Machine-learning estimates, not calculations

{"formula": "4H-SiC", "sg": "P63mc", "case": "nearest-neighbor pair of W on the Si site and Ti in place of one Si atom", "xc": "estimated HSE06", "stabilization energy of the pair in Ti_Si(-1) + W_Si(-1) → Ti_Si–W_Si(-2) [eV]": 0.26}
{"formula": "polar orthorhombic HfO2", "case": "extra, interstitial Mn atom beside Mo replacing a Hf atom", "xc": "ML-estimated HSE06", "remark": "shallow levels aren't counted", "(-5/-7) level measured from the valence band maximum [eV]": 5.95}
{"formula": "diamond cubic silicon", "sg": "No. 227", "case": "pair made of a C interstitial defect and substitutional vanadium", "xc": "ML-estimated hybrid DFT (HSE06)", "remark": "shallow levels aren't counted", "transition level ε(0/+) measured down from the CBM [eV]": 0.85}
{"formula": "α-GaN", "case": "complex of C at a N site and a Na atom occupying a Ga site", "xc": "estimated HSE06", "remark": "shallow levels aren't counted", "thermodynamic +3/+1 level above the valence band [eV]": 1.07}
{"formula": "β-Ga2O3", "case": "P on Ga's site next to Zn on Ga's site", "xc": "surrogate HSE06", "binding energy (attraction positive) for P_Ga(+2) + Zn_Ga(-1) → P_Ga–Zn_Ga(+1) [eV]": 1.02}